At the ML-r²SCAN level, Sr2MnPd3Zn4 (P-4m2) shows an unscreened Drude plasma energy of 3.85 eV.

According to ML-r²SCAN, CaCuSb (P-62m) has an unscreened Drude plasma energy of 1.41 eV.

At the ML-r²SCAN level, SrLaCo2N2 (R3) shows an unscreened Drude plasma energy of 1.94 eV.

At the ML-r²SCAN level, ZrMo2N4 (Cmcm) shows an unscreened Drude plasma energy of 1.93 eV.

At the ML-r²SCAN level, Ca3La2Hf2Fe4N7 (P4/mmm) shows an unscreened Drude plasma energy of 1.99 eV.

At the ML-r²SCAN level, Y2Rh2Zn3 (C2/m) shows an unscreened Drude plasma energy of 4.05 eV.

According to ML-r²SCAN, Ti2IrCu2 (Cmmm) has an unscreened Drude plasma energy of 3.97 eV.

According to ML-r²SCAN, Sc2CoNi3 (R-3m) has an unscreened Drude plasma energy of 3.37 eV.